Values estimated by a neural network for possibly hypothetical materials.

crystal  space group  system  method  remark  result
a-P0.7Hf0.3O2.35/1L-WS2  -  -  ML-r2SCAN with hybrid band edges  a learned potential made the glass; this method failed a lab check  electron barrier 2.4 eV
Be2Fe3In6TaO18  P-62m, hexagonal  -  ML-r2SCAN+U  -  bulk modulus 187 GPa
V8Ni9S3  P4/mmm, tetragonal  -  ML-r2SCAN  -  plasma frequency 2.2 eV
MgZn2Ga8  C2/m, monoclinic  -  ML-r2SCAN  -  formation energy 0.1 eV per atom
Mg2VN3  Cmc21, orthorhombic  substitutional Li on the Mg site (Li_Mg)  ML-HSE06  further charges may be stable  transition level above valence band (0/-1) 0.4 eV
1L-BiOI supported on VTe2  -  -  ML-r2SCAN+rVV10  -  unrelaxed work of separation 0.2 J/m²
Cu3AgP8  Pc  (120) surface  ML-RPBE  -  adsorption energy of O by RPBE 0.0 eV
Nb7V8O28(PO4)  P-1, triclinic  -  ML-r2SCAN+U  -  hole mass 7 m_e